Q: What does ML-r2SCAN+U give for CaPu(PO₄)₂ (space group C2/m, No. 12) (remark: without LO-TO splitting)?
A: The maximum zone-center phonon frequency (no LO-TO splitting) is 1146 cm-1.

Q: What does ML-r2SCAN+rVV10 with HSE06 band edges give for Be(0001) on HfGeO4(001) (scheelite structure)?
A: The n-type Schottky barrier height is 1.72 eV.

Task: estimate the ML-r2SCAN+rVV10 result for AlN(0001)A on SrMg₂As₂(0001) (remark: this method failed a lab check).
Answer: W_sep 2.14 J/m^2

Q: What does ML-r2SCAN give for the (110) surface of YGe2N3 (space group P4/nmm)?
A: The E_surf is 0.98 J/m^2.

Q: What does ML-r2SCAN give for AgAlGeO₄ (space group R3c, No. 161)?
A: The effective mass of electrons is 0.49 m_e.

Q: What does ML-HSE06 + spin-orbit coupling give for Al₀.₅₆₂₅Ga₀.₄₃₇₅As₀.₁₈₇₅P₀.₈₁₂₅/GaAs₁₋ₓPₓ (x = 0.625), strained to CdS₀.₅₆₂₅Se₀.₄₃₇₅ (110) (remark: this method failed a lab check)?
A: The valence band offset ΔEv (positive if lower in GaAs₀.₃₇₅P₀.₆₂₅) is -0.35 eV.

Q: What does ML-r2SCAN with HSE06's shift give for amorphous Si70Al30 oxynitride with 59% N (remark: a learned potential made the glass; this method failed a lab check)?
A: The estimated band gap energy by the Tauc method is 5.02 eV.

Task: estimate the ML-r2SCAN result for Ca₃Ni₂Pt₇ (space group R3̄m, No. 166).
Answer: plasma frequency 3.30 eV

Task: estimate the ML-r2SCAN+rVV10 with HSE06 band edges result for Ag vacancy in Ag2MgGeS4 (space group I-42m) (in the growth that favours it most) (remark: further charges may be stable).
Answer: midgap formation energy 0.17 eV

Q: What does ML-HSE06 give for Ho2NiGeO6 (space group Pca21) (remark: without LO-TO splitting)?
A: The maximum zone-center phonon frequency (no LO-TO splitting) is 751 cm-1.

Task: estimate the ML-r2SCAN result for Au₂InGe (space group Pmmn, No. 59).
Answer: plasma frequency 6.53 eV

Q: What does ML-r2SCAN on a learned potential's paths give for As vacancy hopping in B₃AsO₆ (space group C2, No. 5) (ion charge: 3, path: the easiest)?
A: The migration barrier is 1.83 eV.

Q: What does ML-r2SCAN give for RbTlTiO₃ (space group Cmcm, No. 63)?
A: The ε_elec from r2SCAN is 4.01.

Task: estimate the ML-r2SCAN result for Ta in Ti at 600 K.
Answer: intergranular segregation free energy -0.21 eV

Task: estimate the ML-r2SCAN+D3 result for glassy S₇₈As₁₁Se₁₁ (remark: a learned potential made the glass).
Answer: formation energy E_f 0.03 eV/atom

Task: estimate the ML-r2SCAN result for Ag3Zn2In2 (space group P-1).
Answer: shear modulus G 18.9 GPa

Q: What does ML-HSE06 give for interstitial Si in Ag2SiS3 (space group P21/c) (remark: further charges may be stable)?
A: The trap level Et − Ev (0/−1) is 1.86 eV.

Task: estimate the ML-r2SCAN+rVV10 result for amorphous Ca64Sr24Y12 oxide (remark: a learned potential made the glass).
Answer: Young's modulus 66 GPa

Q: What does ML-HSE06 give for CsPb(HF2)3 (space group R-3)?
A: The estimated VBM–CBM gap is 6.66 eV.

Q: What does ML-DD-RSH-CAM give for In on Si's site in Si (space group Cmcm) (remark: further charges may be stable)?
A: The trap level Et − Ev (0/−1) is 0.07 eV.

Q: What does ML-r2SCAN+rVV10 give for Fe(110) on YPO4(100) (zircon structure) (remark: this method failed a lab check)?
A: The W_sep is 1.00 J/m^2.

Q: What does ML-PBEsol + spin-orbit coupling give for Zr₄Al₂S (space group R3̄m, No. 166)?
A: The room-temperature resistivity is 70 uOhm cm.

Task: estimate the ML-r2SCAN result for Br in Au at 500 K.
Answer: intergranular segregation free energy -0.59 eV

Task: estimate the ML-r2SCAN+rVV10 result for TlBiZnCl₆ (space group Pbca, No. 61).
Answer: effective mass of electrons 1.45 m_e